Approximate values from a learned model for real and hypothetical materials:

We ran ML-r²SCAN+rVV10 on amorphous boron silicon sodium oxynitride (Si/(B+Si+Na) = 0.36, Na/(B+Si+Na) = 0.17, N/(N+O) = 0.47) (remark: a learned potential made the glass) and found that its average nearest-neighbor bond length is 1.770 Å.
We ran ML-DFT (r2SCAN) on amorphous Ti59Cu24Ir14Co3 (remark: a learned potential made the glass) and found that its average nearest-neighbor bond length is 2.789 Å.
When Mo₀.₆₃Ir₀.₁₈Si₀.₁₉ metallic glass is calculated with ML-DFT (r2SCAN) (remark: a learned potential made the glass), the average nearest-neighbor bond length is 2.804 Å.
We ran ML-r²SCAN+rVV10 on a-Ge₀.₆₄Se₀.₃₆ (remark: a learned potential made the glass) and found that its average nearest-neighbor bond length is 2.480 Å.
When amorphous Si65C35 at 2.454 g/cm³ is calculated with ML-r²SCAN+rVV10 (remark: a learned potential made the glass), the average nearest-neighbor bond length is 2.063 Å.
When a-In₀.₆₆Zn₀.₂₆Ge₀.₀₈O₁.₄₁ is calculated with ML-r²SCAN+rVV10 (remark: a learned potential made the glass), the average nearest-neighbor bond length is 2.099 Å.
When a-Si20.1Nb11.3O68.6 is calculated with ML-r²SCAN+rVV10 (remark: a learned potential made the glass), the average nearest-neighbor bond length is 1.746 Å.
We ran ML-r²SCAN+rVV10 on amorphous Al56Y35Sc9 oxynitride with 45% N (remark: a learned potential made the glass) and found that its average nearest-neighbor bond length is 2.082 Å.
We ran ML-r²SCAN+rVV10 on a-Si₀.₅₈P₀.₄₂ (2.043 g/cc) (remark: a learned potential made the glass) and found that its average nearest-neighbor bond length is 2.325 Å.
We ran ML-DFT (r2SCAN) on Fe₀.₅₂Zr₀.₁Ta₀.₀₇B₀.₃₁ metallic glass (remark: a learned potential made the glass) and found that its average nearest-neighbor bond length is 2.502 Å.
We ran ML-DFT (r2SCAN) on Co₀.₅₉W₀.₁Ti₀.₀₄B₀.₂₇ metallic glass (remark: a learned potential made the glass) and found that its average nearest-neighbor bond length is 2.416 Å.
We ran ML-r²SCAN+rVV10 on a-Ga₀.₂₃Te₀.₅S₀.₂₇ (remark: a learned potential made the glass) and found that its average nearest-neighbor bond length is 2.536 Å.
We ran ML-DFT (r2SCAN) on Co₀.₅₃Fe₀.₂₄B₀.₂₃ metallic glass (remark: a learned potential made the glass) and found that its average nearest-neighbor bond length is 2.413 Å.
When amorphous Si61Al15Zr13B11 oxynitride with 51% N is calculated with ML-r²SCAN+rVV10 (remark: a learned potential made the glass), the average nearest-neighbor bond length is 1.781 Å.
We ran ML-r²SCAN+rVV10 on amorphous silicon zirconium boron oxynitride (Zr/(Si+Zr+B) = 0.13, B/(Si+Zr+B) = 0.08, N/(N+O) = 0.2) (remark: a learned potential made the glass) and found that its average nearest-neighbor bond length is 1.709 Å.
When a-Ge₀.₅₃W₀.₄₇O₂.₄₇ is calculated with ML-r²SCAN+rVV10 (remark: a learned potential made the glass), the average nearest-neighbor bond length is 1.803 Å.